Estimated by a model fitted to DFT

At the ML-estimated r²SCAN+rVV10 level, Fm-3m RbF(100) on P21/m ZrSe3(001) shows a work of separation of 0.22 J/m².

According to ML-estimated r²SCAN+rVV10, Pmn21 WTe2(001) on P63/mmc Nb2AlC(10-10) has a work of separation of 0.89 J/m².

According to ML-estimated r²SCAN+rVV10, the AlF<sub>3</sub>(01-12) [R-3c]/CsPbF<sub>3</sub>(110) [Pm-3m] interface has a work of separation of 1.06 J/m².

According to ML-estimated r²SCAN+rVV10, the CuAu<sub>3</sub>(110) [Pm-3m]/Ti<sub>3</sub>B<sub>4</sub>(001) [Immm] interface has a work of separation of 3.77 J/m².

According to ML-estimated r²SCAN+rVV10, the NdB<sub>6</sub>(111) [Pm-3m]/Ca<sub>2</sub>Ge(100) [Pnma] interface (remark: this method failed a lab check: work of separation) has a work of separation of 0.97 J/m².

At the ML-estimated r²SCAN+rVV10 level, the LaGa<sub>2</sub>(0001) [P6/mmm]/MgTiO<sub>3</sub>(0001) [R-3] interface (remark: this method failed a lab check: work of separation) shows a work of separation of 2.02 J/m².

At the ML-estimated r²SCAN+rVV10 level, the MoO<sub>2</sub>(001) [P4<sub>2</sub>/mnm]/Ti<sub>2</sub>GaN(0001) [P6<sub>3</sub>/mmc] interface shows a work of separation of 4.36 J/m².

At the ML-estimated r²SCAN+rVV10 level, the NbRh<sub>3</sub>(111) [Pm-3m]/KI(110) [Fm-3m] interface (remark: this method failed a lab check: work of separation) shows a work of separation of 0.86 J/m².

At the ML-estimated r²SCAN+rVV10 level, the BaF<sub>2</sub>(110) [Fm-3m]/LaTaO<sub>4</sub>(001) [P2<sub>1</sub>/c] interface shows a work of separation of 0.89 J/m².

According to ML-estimated r²SCAN+rVV10, Fm-3m Co2FeGa(100) on Fd-3m MgIn2S4(100) (remark: this method failed a lab check: work of separation) has a work of separation of 1.89 J/m².

According to ML-estimated r²SCAN+rVV10, the Rh(100) [Fm-3m]/Pd(100) [Fm-3m] interface has a work of separation of 5.11 J/m².

According to ML-estimated r²SCAN+rVV10, AgMg(110) on MgSiN2(100) (β-NaFeO2 structure) (remark: this method failed its lab check) has a work of separation of 1.68 J/m².

According to ML-estimated r²SCAN+rVV10, the Re(0001) [P6<sub>3</sub>/mmc]/Nb<sub>3</sub>Te(111) [Pm-3n] interface has a work of separation of 4.18 J/m².

According to ML-estimated r²SCAN+rVV10, Pm-3m ScRh3(100) on R-3m KLaO2(0001) (remark: this method failed a lab check: work of separation) has a work of separation of 0.61 J/m².

At the ML-estimated r²SCAN+rVV10 level, the V<sub>2</sub>C(110) [Pbcn]/ZrC(100) [Fm-3m] interface shows a work of separation of 3.38 J/m².

According to ML-estimated r²SCAN+rVV10, the AlInN<sub>2</sub>(010) [Pmc2<sub>1</sub>] [wurtzite (10-10)]/InTaO<sub>4</sub>(010) [P2/c] interface has a work of separation of 2.31 J/m².